According to ML-r2SCAN+rVV10 with HSE06 band edges, the tetragonal CuGaS<sub>2</sub>(110)/orthorhombic BiInO<sub>3</sub>(010) heterojunction has a valence-band offset (CuGaS<sub>2</sub> minus BiInO<sub>3</sub>) of 1.47 eV.
According to ML-r2SCAN+rVV10 with HSE06 band edges, the wurtz-stannite AgCd<sub>2</sub>GaS<sub>4</sub>(100)/orthorhombic InS(010) heterojunction, coincidence cell 2 has a valence-band offset (AgCd<sub>2</sub>GaS<sub>4</sub> minus InS) of -0.41 eV.
At the ML-r2SCAN+rVV10 with HSE06 band edges level, the tetragonal KN<sub>3</sub>(001)/hexagonal InN(11-20) heterojunction shows a valence-band offset (KN<sub>3</sub> minus InN) of -0.94 eV.
At the ML-r2SCAN+rVV10 with HSE06 band edges level, P213 OsSi(100) on Fm-3m PbSe(111) shows a valence-band offset (OsSi minus PbSe) of 0.24 eV.
At the ML-r2SCAN+rVV10 with HSE06 band edges level, the cubic SiGe(110)/tetragonal BaSe<sub>3</sub>(101) heterojunction, coincidence cell 2 shows a valence-band offset (SiGe minus BaSe<sub>3</sub>) of 0.92 eV.
According to ML-r2SCAN+rVV10 with HSE06 band edges, the cubic PbTe(100)/cubic Mg<sub>2</sub>Sn(111) heterojunction, coincidence cell 3 has a valence-band offset (PbTe minus Mg<sub>2</sub>Sn) of -1.06 eV.
According to ML-r2SCAN+rVV10 with HSE06 band edges, the tetragonal PdS(101)/cubic Ca<sub>3</sub>BiN(110) heterojunction has a valence-band offset (PdS minus Ca<sub>3</sub>BiN) of -1.13 eV.
According to ML-r2SCAN+rVV10 with HSE06 band edges, the orthorhombic CaSnO<sub>3</sub>(100)/tetragonal CuAlS<sub>2</sub>(110) heterojunction, coincidence cell 2 has a valence-band offset (CaSnO<sub>3</sub> minus CuAlS<sub>2</sub>) of -2.69 eV.
According to ML-r2SCAN+rVV10 with HSE06 band edges, the cubic ZnFe<sub>2</sub>O<sub>4</sub>(100)/orthorhombic Ca<sub>2</sub>Ga<sub>2</sub>O<sub>5</sub>(110) heterojunction has a valence-band offset (ZnFe<sub>2</sub>O<sub>4</sub> minus Ca<sub>2</sub>Ga<sub>2</sub>O<sub>5</sub>) of -0.36 eV.
According to ML-r2SCAN+rVV10 with HSE06 band edges, the trigonal SiO<sub>2</sub>(01-11)/grossite CaAl<sub>4</sub>O<sub>7</sub>(11-1) heterojunction has a valence-band offset (SiO<sub>2</sub> minus CaAl<sub>4</sub>O<sub>7</sub>) of -1.18 eV.
At the ML-r2SCAN+rVV10 with HSE06 band edges level, the cubic SnF<sub>3</sub>(111)/SnSe(100) [Pnma] heterojunction shows a valence-band offset (SnF<sub>3</sub> minus SnSe) of -2.49 eV.
According to ML-r2SCAN+rVV10 with HSE06 band edges, Fd-3m MgAl2O4(100) on Pm-3m KMnF3(110) has a valence-band offset (MgAl<sub>2</sub>O<sub>4</sub> minus KMnF<sub>3</sub>) of -1.28 eV.
According to ML-r2SCAN+rVV10 with HSE06 band edges, the anti-K2NiF4-type Ca<sub>4</sub>Bi<sub>2</sub>O(001)/cubic GaSb(100) heterojunction has a valence-band offset (Ca<sub>4</sub>Bi<sub>2</sub>O minus GaSb) of -0.19 eV.
At the ML-r2SCAN+rVV10 with HSE06 band edges level, the rhombohedral MgCN<sub>2</sub>(01-12)/orthorhombic Rb<sub>2</sub>Se<sub>3</sub>(110) heterojunction shows a valence-band offset (MgCN<sub>2</sub> minus Rb<sub>2</sub>Se<sub>3</sub>) of -1.17 eV.
At the ML-r2SCAN+rVV10 with HSE06 band edges level, the trigonal BiPO<sub>4</sub>(10-10)/triclinic Te<sub>3</sub>SeO<sub>8</sub>(001) heterojunction shows a valence-band offset (BiPO<sub>4</sub> minus Te<sub>3</sub>SeO<sub>8</sub>) of -1.23 eV.
At the ML-r2SCAN+rVV10 with HSE06 band edges level, the marcasite-type OsSb<sub>2</sub>(110)/defect chalcopyrite ZnIn<sub>2</sub>Se<sub>4</sub>(100) heterojunction shows a valence-band offset (OsSb<sub>2</sub> minus ZnIn<sub>2</sub>Se<sub>4</sub>) of 0.50 eV.
At the ML-r2SCAN+rVV10 with HSE06 band edges level, Fm-3m YN(100) on P-4m2 Ga2AsP(100) [zincblende (110)] shows a valence-band offset (YN minus Ga<sub>2</sub>AsP) of -0.51 eV.
According to ML-r2SCAN+rVV10 with HSE06 band edges, Pnnm RuAs2(010) on Fd-3m Si(110) has a valence-band offset (RuAs<sub>2</sub> minus Si) of -0.65 eV.
At the ML-r2SCAN+rVV10 with HSE06 band edges level, Pbcn AlTaO4(001) on Fm-3m MgO(100) shows a valence-band offset (AlTaO<sub>4</sub> minus MgO) of -0.63 eV.
At the ML-r2SCAN+rVV10 with HSE06 band edges level, P4/nmm BiOI(001) on Fm-3m RbBr(110) shows a valence-band offset (BiOI minus RbBr) of -0.28 eV.
At the ML-r2SCAN+rVV10 with HSE06 band edges level, Fm-3m LiF(100) on R-3m NaHoS2(10-14) (remark: 4f levels left out) shows a valence-band offset (LiF minus NaHoS<sub>2</sub>) of -4.85 eV.
According to ML-r2SCAN+rVV10 with HSE06 band edges, the high-temperature BaGeO<sub>3</sub>(001)/cubic CdTe(110) heterojunction has a valence-band offset (BaGeO<sub>3</sub> minus CdTe) of -2.35 eV.
At the ML-r2SCAN+rVV10 with HSE06 band edges level, the cubic CsCl(110)/GaSe(0001) [P6<sub>3</sub>/mmc] heterojunction shows a valence-band offset (CsCl minus GaSe) of -1.26 eV.
According to ML-r2SCAN+rVV10 with HSE06 band edges, the cubic Cs<sub>2</sub>TeCl<sub>6</sub>(100)/SiO<sub>2</sub>(100) [I-42d] heterojunction, coincidence cell 2 has a valence-band offset (Cs<sub>2</sub>TeCl<sub>6</sub> minus SiO<sub>2</sub>) of 3.51 eV.
At the ML-r2SCAN+rVV10 with HSE06 band edges level, the orthorhombic BaSiN<sub>2</sub>(010)/antifluorite Na<sub>2</sub>Te(110) heterojunction shows a valence-band offset (BaSiN<sub>2</sub> minus Na<sub>2</sub>Te) of 1.00 eV.
At the ML-r2SCAN+rVV10 with HSE06 band edges level, P-3m1 Pr2O3(0001) on C2/c LuNbO4(010) (remark: 4f levels left out) shows a valence-band offset (Pr<sub>2</sub>O<sub>3</sub> minus LuNbO<sub>4</sub>) of 1.10 eV.
At the ML-r2SCAN+rVV10 with HSE06 band edges level, Imma Zn2SnO4(001) [spinel (100)] on Fd-3m Ge(110) shows a valence-band offset (Zn<sub>2</sub>SnO<sub>4</sub> minus Ge) of -2.71 eV.
According to ML-r2SCAN+rVV10 with HSE06 band edges, the orthorhombic Sc<sub>2</sub>Se<sub>3</sub>(001)/rhombohedral LaAlO<sub>3</sub>(10-14) heterojunction has a valence-band offset (Sc<sub>2</sub>Se<sub>3</sub> minus LaAlO<sub>3</sub>) of 2.59 eV.
At the ML-r2SCAN+rVV10 with HSE06 band edges level, the hexagonal ZnS(10-10) [4H polytype]/orthorhombic In<sub>4</sub>Se<sub>3</sub>(010) heterojunction shows a valence-band offset (ZnS minus In<sub>4</sub>Se<sub>3</sub>) of -1.50 eV.
According to ML-r2SCAN+rVV10 with HSE06 band edges, the cubic Si(110)/orthorhombic Sc<sub>2</sub>Se<sub>3</sub>(001) heterojunction, coincidence cell 2 has a valence-band offset (Si minus Sc<sub>2</sub>Se<sub>3</sub>) of 0.63 eV.
At the ML-r2SCAN+rVV10 with HSE06 band edges level, P42/nmc HfO2(100) on C2/c BiVO4(010) shows a valence-band offset (HfO<sub>2</sub> minus BiVO<sub>4</sub>) of -0.24 eV.
At the ML-r2SCAN+rVV10 with HSE06 band edges level, R-3m RbLaO2(10-14) on R-3m SmSI(0001) (remark: 4f levels left out) shows a valence-band offset (RbLaO<sub>2</sub> minus SmSI) of 1.62 eV.